Estimated by a model fitted to DFT

ML-predicted HSE06 gives Sn on interstitial sites in charge state 0 in Si2N2O (orthorhombic) an energy barrier for diffusion (excluding formation) of 0.87 eV. estimated r2SCAN gives Pd_int carrying total charge +2 in β-Si3N4 a migration barrier of 0.47 eV. ML-predicted HSE06 predicts that the +3 state of Co in interstitial configuration in θ-Al2O3 has a migration barrier of 0.87 eV. ML-predicted HSE06 predicts that vacancy-mediated Br diffusion in GeO2 (P3121) (α-quartz, on O's site, paired with a vacancy of O, charge +1) has a hopping barrier for long-range diffusion of 3.74 eV. estimated r2SCAN gives As(i) in charge state +3 in SiO2 (P3221) (α-quartz) a rate-limiting migration barrier of 0.6 eV. surrogate r2SCAN predicts that N on the Si site paired with a Si vacancy in the +1 charge state in Si (Fd-3m) (diamond-cubic) has a migration barrier of 2.75 eV. estimated r2SCAN predicts that mobile interstitial Co in charge state +1 in crystalline InGaZnO4, with Ga and Zn ordered in rows has a migration barrier of 0.53 eV. surrogate HSE06 gives As_O–V_O pair, q = -1 in MgO (Fm-3m) (rock-salt) a long-range migration barrier of 4.68 eV. ML-r2SCAN gives substitutional O on the Mo sublattice diffusing with a Mo vacancy in bcc Mo a rate-limiting migration barrier of 1.32 eV. estimated r2SCAN gives interstitial Cr atoms [+3] in HfZrO4 (ordered ferroelectric) a migration barrier of 2.65 eV. ML-predicted r2SCAN gives C-site Ba with an adjacent C vacancy [+2] in 4H-SiC a migration barrier of 5.65 eV. estimated r2SCAN gives the -2 state of Ta(Al) diffusing via V(Al) in AlAs (F-43m) (zinc-blende) a diffusion barrier of 2.03 eV. surrogate HSE06 gives Al in interstitial configuration, q = -1 in monoclinic ZrO2 a kinetic barrier to long-range diffusion of 2.15 eV. ML-HSE06 gives migration of interstitial Mo in ZnS (F-43m) (zinc-blende, charge +4) a hopping barrier for long-range diffusion of 1.6 eV. ML-estimated r2SCAN gives vacancy-mediated Sr_Y (V_Y partner) in charge state -4 in YOF (R-3m) (rhombohedral) an activation energy for migration of 2.94 eV. estimated r2SCAN gives the 0 state of Pt interstitial in zinc-blende ZnSe a long-range migration barrier of 0.68 eV.